Estimates for ideal, clean interfaces

[surrogate r2SCAN+rVV10] Mo5Si3(101)/PtCoO2(0001): separation work = 6.3 J m⁻²
[surrogate r2SCAN+rVV10] Cmcm Hf3AlN(010) on I41/amd Sn(100): separation work = 3.21 J m⁻²
[surrogate r2SCAN+rVV10] V-terminated V3Si(001) (A15 type)/Ce(111) interface (remark: this method has passed no lab check, and failed one on pairs that react): ideal work of separation (W_sep) = 3.17 J m⁻²
[surrogate r2SCAN+rVV10] La10Si8O3(10-10)/LuIr2(111): separation work = 3.49 J m⁻²
[surrogate r2SCAN+rVV10] Ba2PdF6(100)/LaOBr(001): separation work = 0.91 J m⁻²
[surrogate r2SCAN+rVV10] HoMg(100)/VB2(10-12): separation work = 3.76 J m⁻²
[surrogate r2SCAN+rVV10] Pnnm FeAs2(101) on I4/mcm Ba3TiS5(001): separation work = 0.92 J m⁻²
[surrogate r2SCAN+rVV10] CrB4(101)/CaGeN2(001) (remark: this method failed a lab check: work of separation): separation work = 3.1 J m⁻²
[surrogate r2SCAN+rVV10] Pnma HfSi(210) on P3221 SiO2(10-10) (remark: this method failed a lab check: work of separation): separation work = 2.44 J m⁻²
[surrogate r2SCAN+rVV10] Pnma SrRuO3(010) on P4/nmm LaSF(101) (remark: this method failed a lab check: work of separation): separation work = 1.55 J m⁻²
[surrogate r2SCAN+rVV10] TaS2(0001)/NaHoS2(0001) (remark: this method failed a lab check: work of separation): separation work = 0.38 J m⁻²
[surrogate r2SCAN+rVV10] V(100)/Zr9S2(001): separation work = 3.74 J m⁻²
[surrogate r2SCAN+rVV10] Pm-3m HoMg(100) on Pm-3m SrTiO3(100) (remark: this method failed a lab check: work of separation): separation work = 3.62 J m⁻²
[surrogate r2SCAN+rVV10] Fd-3m HfMo2(110) on Pm-3m Sc3InN(100): separation work = 3.02 J m⁻²
[surrogate r2SCAN+rVV10] TaN(10-10) (P-62m)/Co2MnAl(111): separation work = 4.49 J m⁻²
[surrogate r2SCAN+rVV10] R-3 SbI3(0001) on P-3m1 SrMg2Bi2(0001): separation work = 0.31 J m⁻²
[surrogate r2SCAN+rVV10] SrAg5(10-10)/Ta(110): separation work = 2.61 J m⁻²
[surrogate r2SCAN+rVV10] NdZn(111)/Ga4GeO8(20-1) (remark: this method failed a lab check: work of separation): separation work = 1.5 J m⁻²
[surrogate r2SCAN+rVV10] CuGaSe2(110)/BiFeO3(11-20): separation work = 1.22 J m⁻²
[surrogate r2SCAN+rVV10] Ag2F(01-11)/Ti2AlC(0001): separation work = 4.15 J m⁻²
[surrogate r2SCAN+rVV10] BaSrTi2O6(100) [perovskite (110)]/BaCu4S3(011): separation work = 0.67 J m⁻²
[surrogate r2SCAN+rVV10] Ibam Ba2ZnAs2(010) on I4/mmm Na2HgO2(001): separation work = 0.58 J m⁻²
[surrogate r2SCAN+rVV10] Cmcm Hf3AlN(001) on P-4m2 AlGaAs2(001) [zincblende (100)] (remark: this method failed a lab check: work of separation): separation work = 2.26 J m⁻²
[surrogate r2SCAN+rVV10] I4/mmm ZrAl3(001) on Pm-3n W(100): separation work = 4.35 J m⁻²
[surrogate r2SCAN+rVV10] I4/m Ta4N5(001) on I41/a HfGeO4(001) (remark: this method failed a lab check: work of separation): separation work = 2.16 J m⁻²
[surrogate r2SCAN+rVV10] Ta2Si(101)/Cu2SiS3(010) (remark: this method failed a lab check: work of separation): separation work = 2.24 J m⁻²
[surrogate r2SCAN+rVV10] Pd2Si(10-10)/CaZnF4(101) (remark: this method failed a lab check: work of separation): separation work = 0.93 J m⁻²
[surrogate r2SCAN+rVV10] Ag(111) on CoSi(001) (FeSi structure) (remark: this method has passed no lab check, and failed one on pairs that react): ideal work of separation (W_sep) = 2.2 J m⁻²
[surrogate r2SCAN+rVV10] Ir(110)/TaIr3(100): separation work = 6.04 J m⁻²
[surrogate r2SCAN+rVV10] Nb5Te4(110)/W5Si3(101): separation work = 1.85 J m⁻²
[surrogate r2SCAN+rVV10] PtIn2(111)/cubic TaN(100): separation work = 1.38 J m⁻²
[surrogate r2SCAN+rVV10] Y2C(0001)/rhombohedral GeTe(11-20) (remark: this method failed a lab check: work of separation): separation work = 2.05 J m⁻²